ML-r2SCAN meta-GGA gives a film of NiSi on a-HfO2 (remark: a learned potential made the glass) an unrelaxed work of separation of 1.58 J m⁻².